Machine-learned estimates follow: all values approximate what the named method would give, and none is a calculation or measurement. Some random noise has been added.

The ML-estimated r2SCAN interface segregation energy for an interface between amorphous Sc0.6La0.4O1.5 and Si(001) containing one Ni atom in an interstitial position (remark: an idealized interface; a learned potential made the glass) is -0.2 eV.
Property: work of separation; system: an interface holding 6.9 atoms/nm² of Cl between In(101) and TaN-ended ε-Fe2N-type Ta2N(-12-11) (remark: not checked against measurements); ML-estimated r2SCAN value: 0.17 J/m².
The defect-defect binding energy for an extra Hf atom between lattice sites and the Pt-on-Ti substitution on neighbouring sites in anatase TiO2 (remark: all defects neutral), according to ML-estimated HSE06, is about 4.39 eV.
The table lists the ML-estimated HSE06 neutral binding energy (referenced to the two isolated neutral defects, positive if pairing is favoured) for Se occupying one Si site next to Na at an interstitial site in SiGe, ordered as zinc blende (the real alloy is random) as 0.79 eV.
Our ML-estimated r2SCAN estimate of the dopant segregation energy for B substituting for Si placed at the PtGe-on-Si(001) interface (remark: an idealized interface) is about -0.6 eV.
The ML-estimated r2SCAN functional places the interface segregation energy (referenced to the dopant inside the semiconductor, negative if the best interface site attracts it) for interstitial N where Ni3Ge meets Si(110) (remark: an idealized interface) at about -1.79 eV.
For the In(101)/4H-type SiC(11-20) interface with B at 0.92 monolayer coverage (remark: not checked against measurements), the relaxed work of adhesion expected from ML-estimated r2SCAN is 1.2 J/m².
ML-estimated r2SCAN+rVV10 puts the relaxed work of adhesion for a layer of Sn(100) on a substrate of AlF3(01-12) (rhombohedral trifluoride structure) with an amount of Cr equivalent to 0.80 ML sandwiched between them (remark: this method failed a lab check: a work of adhesion's change between two substrates) at 0.6 J/m².
